These calculated values have been blurred a little, so none is exact

β-Si3N4, C_Si substitutional defect immediately neighbouring a single Si vacancy / approximate HSE06 (remark: C_Si–v_Si can rearrange into a lower defect; v_Si can rearrange into a lower defect) / binding energy (positive if they attract) (C_Si(0) + v_Si(0) → C_Si–v_Si(0)) 2.29 eV
α-Al2O3, 1NN complex of Cl at a site normally held by O with C on the Al sublattice / approximate HSE06 (remark: C_Al–Cl_O(-2) can rearrange into a lower defect; C_Al–Cl_O(-2) has rearranged away from the named sites; C_Al–Cl_O can rearrange into a lower defect) / 0/-2 thermodynamic level below the CBM 2.5 eV
alpha-quartz SiO2 (P3221), Al on Si's site next to N on O's site / approximate HSE06 / ε(-1/-2) above the valence band maximum 5.63 eV
InGaZnO4 (P2/m), F on O's site next to interstitial F, an ordered alloy / approximate HSE06 (remark: F_i can rearrange into a lower defect) / defect-pair binding energy for F_O(+1) + F_i(0) → F_O–F_i(+1) 0.35 eV
beta-Ga2O3, complex of Cl replacing an O atom and Ge substituting for Ga / approximate HSE06 / position of the +2/0 level above the VBM 3.91 eV
wurtzite GaN, complex of the Ca_Ga substitutional defect and the F_i defect at nearest-neighbour separation / approximate HSE06 (remark: Ca_Ga–F_i(+1) can rearrange into a lower defect; Ca_Ga–F_i can rearrange into a lower defect; F_i can rearrange into a lower defect) / energy released by the reaction Ca_Ga(0) + F_i(+1) → Ca_Ga–F_i(+1) 1.06 eV
zinc-blende GaAs, interstitial Ag, q = +1 / approximate r2SCAN / diffusion barrier (in all three dimensions) 0.17 eV
polar orthorhombic HfO2, N on O's site next to N on O's site / approximate HSE06 / binding energy of the +1 complex 2.4 eV
zircon, ZrSiO4, B in interstitial configuration in charge state -1 / approximate r2SCAN / migration barrier (in all three dimensions) 0.79 eV
rhombohedral LaAlO3, Cl on O moving with a neighbouring V_O, q = +1 / approximate r2SCAN (remark: The final single points moved r2SCAN's barrier by +0.20 eV, so it depends on the k-points, or on which electronic state a run finds) / migration barrier (at least along [1 1 0]) 3.49 eV
rutile GeO2, As-on-Ge substitution in the first coordination shell of As at a site normally held by Ge / approximate HSE06 / E_C − ε(+2/0) 0.71 eV
monoclinic ZrO2 (P21/c), Ti at a Zr site beside substitutional Ca on the Zr sublattice / approximate HSE06 (remark: the host may rearrange around Ca_Zr–Ti_Zr(0)) / 0/-2 level relative to the VBM 0.99 eV
Si2N2O (Cmc21), Mg migration by the interstitial mechanism, orthorhombic, charge +2 / approximate r2SCAN / migration barrier (along [0 0 1]) 0.99 eV
cubic Y2O3 (Ia-3), 1NN complex of N at a site normally held by O with a single N atom replacing O / approximate HSE06 / +2/+1 thermodynamic level (from VBM) 3.2 eV
HfZrO4, Cr interstitial carrying total charge 0, ordered ferroelectric, unpaired electrons: 2 / approximate HSE06 (remark: If the spin changes on the way, to 4 unpaired electrons, the barrier in r2SCAN could be as low as 1.94 eV; If the spin changes on the way, to 4 unpaired electrons, the barrier in HSE06 could be as low as 1.79 eV) / energy barrier for diffusion (excluding formation) (along [1 0 0]) 2.13 eV
tetragonal SrTiO3 (I4/mcm), one La atom in place of a host Sr atom and the Na_Sr substitutional defect side by side / approximate HSE06 (remark: sensitive to the host's soft mode; the perfect host can distort, which the reference lacks) / stabilization energy of the pair in La_Sr(+1) + Na_Sr(-1) → La_Sr–Na_Sr(0) -0.34 eV
bulk hexagonal BN, Si atom occupying a B site next to Si substituting for B / approximate HSE06 / +2/+1 charge-state transition energy above the VBM 2.72 eV
c-silicon, interstitial vanadium atom complexed with a substitutional Au atom / approximate HSE06 / pair binding energy (energy released on pairing) for Au_Si (q = 0) + vanadium_i (q = +2) ⇌ (Au_Si–vanadium_i) (q = +2) 1.08 eV
w-AlN, Hf on the Al site paired with Mg replacing an Al atom / approximate HSE06 / binding energy for Hf_Al(+1) + Mg_Al(0) → Hf_Al–Mg_Al(+1) -0.19 eV
3C-SiC, C_Si-P_Si pair / approximate HSE06 / binding energy (positive if they attract) (Fermi level at mid-gap) 0.03 eV
bixbyite In2O3, C_O-F_O complex / approximate HSE06 / complex binding energy for total charge +3 -0.65 eV
zinc-blende InP (F-43m), nearest-neighbour pair of one Cd atom in place of a host In atom and the C_P substitutional defect / approximate HSE06 (remark: C_P–Cd_In can rearrange into a lower defect) / neutral-state association energy 0.09 eV
InGaAs2, interstitial Br atoms [+1], ordered zinc-blende / approximate r2SCAN / migration barrier (within the (0 0 1) plane) 0.79 eV
sphalerite ZnSe, missing Zn atom paired with a H interstitial / approximate HSE06 (remark: the host may rearrange around v_Zn–H_i(+1)) / transition level above valence band (+1/-1) 0.31 eV